Surrogate-model predictions

alpha-GaN, Ag_Ga–Ba_Ga by ML-HSE06 (remark: shallow levels aren't counted) → triple acceptor level (3-/2-) above Ev 2.23 eV
o-HfO2 (Pca2_1, no. 29), Na_Hf–P_O by ML-predicted HSE06 (remark: shallow levels aren't counted) → transition level (4-/2-) above Ev 3.46 eV
4H-SiC, Bi_C–F_C by estimated HSE06 (remark: shallow levels aren't counted) → transition level (0/2+) above Ev 2.18 eV
alpha-Al2O3, Ga_Al–Sc_Al by surrogate HSE06 → pairing energy for neutral pair from neutral constituents (positive if bound) 0.04 eV
cubic Sc2O3 (Ia-3), Ge on Sc's site next to I on O's site by ML-predicted HSE06 (remark: shallow levels aren't counted) → transition level (0/2+) above Ev 3.7 eV
bixbyite Y2O3, C_O–Ca_Y by ML-estimated HSE06 (remark: shallow levels aren't counted) → acceptor level (-/0) above Ev 3.61 eV
ordered Hf0.5Zr0.5O2 (Pc, no. 7), F_O–Ga_Zr, an ordered alloy by ML-estimated HSE06 (remark: shallow levels aren't counted) → donor level (0/+) above Ev 0.63 eV